{"formula": "orthorhombic Ca23 Hf4 O32 Pt1", "sg": "Cmmm, no. 65", "xc": "ML-HSE", "electronic permittivity": 3.37}
{"formula": "triclinic Ca2 Ce1 Se4 Te1", "sg": "P-1, no. 2", "xc": "ML-r2SCAN and r2SCAN+rVV10", "electronic permittivity": 9.5}
{"formula": "monoclinic Li5 Nb1 O5", "sg": "C2/m, no. 12", "xc": "ML-HSE", "electronic permittivity": 3.48}
{"formula": "cubic N2 Na1 Nb1", "sg": "Fd-3m, no. 227", "xc": "ML-HSE", "electronic permittivity": 9.0}
{"formula": "Cs2PbNiCl6", "sg": "Fm-3m", "xc": "ML-r2SCAN+U+rVV10 and HSE06", "electronic permittivity": 3.45}
{"formula": "tetragonal Al1 Ga1 Sb2", "sg": "P-4m2, no. 115", "xc": "ML-HSEsol", "electronic permittivity": 11.7}
{"formula": "monoclinic Br4 Mn1 Rb2", "sg": "P2_1, no. 4", "xc": "ML-HSE", "electronic permittivity": 2.71}
{"formula": "rhombohedral Fe1 O6 Rh1 Sr3", "sg": "R-3c, no. 167", "xc": "ML-r2SCAN+U and PBEsol+U", "electronic permittivity": 5.65}
{"formula": "E-type gadolinium pyrosilicate", "sg": "Pnma, no. 62", "xc": "ML-HSE", "electronic permittivity": 3.09}
{"formula": "InGe2PS4", "sg": "I-42m", "xc": "ML-r²SCAN", "electronic permittivity by r2SCAN": 7.06}
{"formula": "monoclinic Ga1 In2 P3", "sg": "Cc, no. 9", "xc": "ML-r²SCAN", "electronic permittivity by r2SCAN": 9.7}
{"formula": "hexagonal C3 Ca3 Co1 N3", "sg": "P6_3/m, no. 176", "xc": "ML-HSE", "electronic permittivity": 5.32}
{"formula": "Zr3SnO8", "sg": "P2", "xc": "ML-r²SCAN", "electronic permittivity": 4.54}
{"formula": "rhombohedral Al12 K1 Na1 O24 Sr7 Te1", "sg": "R3m, no. 160", "xc": "ML-r²SCAN", "electronic permittivity by r2SCAN": 3.10}
{"formula": "orthorhombic Al3 H3 P4", "sg": "Cmc2_1, no. 36", "xc": "ML-HSEsol", "electronic permittivity": 5.97}
{"formula": "Ag2PtSi3O9", "sg": "P63/m", "xc": "ML-r²SCAN", "electronic permittivity": 3.72}
{"formula": "monoclinic molybdenum pentoxide", "sg": "P2_1/c, no. 14", "xc": "ML-PBEsol+U", "electronic permittivity": 7.12}
{"formula": "NaLi2Nb2Ni3SbO12", "sg": "P4322", "xc": "ML-r2SCANh", "electronic permittivity": 3.96}
{"formula": "monoclinic Bi2 Br1 O4 Y1", "sg": "P2_1/m, no. 11", "xc": "ML-r²SCAN", "electronic permittivity": 5.07}
{"formula": "monoclinic Ba1 Br1 S1", "sg": "C2/m, no. 12", "xc": "ML-r2SCAN and r2SCAN+rVV10", "electronic permittivity": 3.63}
{"formula": "hexagonal calcium monophosphide", "sg": "P-62m, no. 189", "xc": "ML-r²SCAN", "electronic permittivity": 7.25}
{"formula": "monoclinic Mn1 O6 Sn1 V1", "sg": "P2/c, no. 13", "xc": "ML-HSE", "electronic permittivity": 6.02}
{"formula": "orthorhombic Er2 O4 Sn1 Te1", "sg": "Pbcm, no. 57", "xc": "ML-HSE", "electronic permittivity": 5.88}
{"formula": "triclinic F12 In2 Sr1 Ti1 V1", "sg": "P1, no. 1", "xc": "ML-HSE", "electronic permittivity": 2.66}
{"formula": "orthorhombic lithium thioindate", "sg": "Pnnm, no. 58", "xc": "ML-r2SCAN and r2SCAN+rVV10", "electronic permittivity": 5.68}
{"formula": "monoclinic Al1 Bi8 Ca8 Se32 Y7", "sg": "Cm, no. 8", "xc": "ML-r²SCAN", "electronic permittivity": 8.2}
{"formula": "orthorhombic Ba1 O6 Pt3", "sg": "Cmmm, no. 65", "xc": "ML-r²SCAN", "electronic permittivity by r2SCAN": 11.8}
{"formula": "triclinic Cs2Be(H2P2O7)2·2H2O", "sg": "P-1, no. 2", "xc": "ML-r2SCAN+U and HSE06", "electronic permittivity": 2.23}
{"formula": "triclinic Co1 Cu1 O8 Pd3", "sg": "P-1, no. 2", "xc": "ML-HSE06, on the structure from r2SCAN+U", "electronic permittivity": 8.3}
{"formula": "orthorhombic Ag2 Co1 H6 Zn1", "sg": "P2_12_12_1, no. 19", "xc": "ML-r2SCAN+U and HSE06", "electronic permittivity": 5.96}
{"formula": "monoclinic As1 Hg6 In4 Se15 Y3", "sg": "P2, no. 3", "xc": "ML-r²SCAN", "electronic permittivity by r2SCAN": 8.4}
{"formula": "Mg(OH)2", "sg": "P3", "xc": "ML-HSE", "electronic permittivity": 2.40}